crystal  space group  method  remark  predicted band gap [eV]
Ti6Si3BW3C3  Fmm2  ML-r2SCAN  -  0.00
Nd₄S₄I₃Br  No. 162  ML-r2SCAN+rVV10  4f levels left out  2.89